Ni5Si2 (nickel silicide) (space group C2/c), (111) surface plane by ML-r²SCAN => adsorption energy of F by r2SCAN -1.07 eV
CdAg2Sn5P6O27 (space group C2/c) by ML-r²SCAN => mean linear thermal expansion at 300 K 5.2 ppm/K
HfNi8P2 (hafnium nickel phosphide) (space group C2/m) by ML-r²SCAN => bulk modulus 207 GPa
amorphous B0.35Si0.28Lu0.24Hf0.13O1.705 by ML-r²SCAN (remark: a learned potential made the glass) => static dielectric constant 7.8
Ta(110) on Ta3N5(110) (pseudobrookite structure) by ML-r2SCAN+rVV10 with HSE06 band edges => electron barrier 0.28 eV
Pnma Ca2Ge(100) on Fd-3m Ge(100) by ML-r2SCAN+rVV10 with HSE06 band edges => valence offset (film less substrate) -0.24 eV
LiAgBr2 (space group P-4m2) by ML-r2SCAN+rVV10 => hole mass 1.63 m_e
Mo2N(001) [I41/amd]/CuBSe2(110) [I-42d] interface by ML-r2SCAN+rVV10 with HSE06 band edges (remark: this method failed a lab check) => electron barrier 1.43 eV